Neural-network predictions (not first-principles results)

We ran ML-r2SCAN shifted to the HSE06 gap+SOC on Cs2SnI2Br2 [I4/mmm] and found that its refractive index at 589 nm is 2.37.

We ran ML-r²SCAN on ZnIr₆Mn [C2/m, No. 12] and found that its vF,rms is 2.59 ×10⁵ m/s.

We ran ML-r2SCAN+rVV10 and r2SCAN on Ga₂Mg₂Se₅ [P3̄m1, No. 164] and found that its Fröhlich electron-phonon coupling parameter for holes is 1.93.

When TiTa2Pt [Ama2] is calculated with ML-r²SCAN, the elastic stiffness C12 is 117 GPa.